Properties predicted by machine learning for known or invented materials:

Calculations on FeNb4V3 in P4/mmm with ML-PBEsol yield a phonon-limited resistivity at 300 K of 31.3 μΩ cm.

Calculations on the (20-21) surface of MnZn6Si2 in P-62m with ML-r2SCAN yield a work function of 4.31 eV.

Calculations on Y4Al2Pd3Pt in P-3m1 with ML-r2SCAN yield an energy of formation of -0.92 eV/atom.

Calculations on Ni3TiS4 in P-43m with ML-r2SCAN+D4 yield an estimated band gap of 0.00 eV.

With ML-r2SCAN+rVV10, we obtain for the Ti-ended Ti2SnC (0001)–Ru (0001) interface (remark: this method failed a lab check) a work of separation of 5.67 J/m².

With ML-r2SCAN with HSE06's shift, we obtain for amorphous Si0.9La0.1O0.95N0.66 (remark: a learned potential made the glass; this method failed a lab check) an estimated Tauc gap of 5.12 eV.

Calculations on a Be atom occupying a B lattice site in Cu2AlBS4 in I-4 with ML-HSE06 (remark: further charges may be stable) yield a transition level above valence band (0/-1) of 0.23 eV.

Calculations on AgNpO3 in C2/m with ML-DD-RSH-CAM with spin-orbit coupling yield an estimated band gap of 3.32 eV.

Calculations on Ra2TeO5 (100) in C2/c with ML-r2SCAN+rVV10 yield an ionization energy of 4.09 eV.

With ML-r2SCAN with HSE06's shift, we obtain for amorphous Se72Te13As8P7 (remark: a learned potential made the glass; this method failed a lab check) an estimated Tauc gap of 1.18 eV.

Calculations on Zn3TeS2 (015) in Imm2 with ML-r2SCAN+rVV10 yield a surface energy of 0.55 J/m2.

Calculations on a Mo8P5/β-Ga2O3 (001) stack with ML-r2SCAN with HSE06 band edges (remark: this method failed a lab check) yield an electron barrier of 0.60 eV.

With an ML model of a dielectric-dependent hybrid + SOC, we obtain for KxNa1−xTaO3 (x = 0.5)/AgNbO3, (001) orientation, at the in-plane lattice constant of La0.5Y0.5ScO3 (remark: this method failed a lab check) an electron barrier from the first layer into the second of -0.72 eV.

With ML-r2SCAN, we obtain for the (01-18) surface of Ge5C4N in R-3m a work function of 4.89 eV.

With ML-r2SCAN, we obtain for Th4Ti4Ru12C13 in Immm an estimated band gap of 0.00 eV.

With ML-HSE06 + SOC, we obtain for In0.5Al0.5P/In0.125Ga0.875P on InP(001) (remark: this method failed a lab check) an electron barrier from the first layer into the second of -0.17 eV.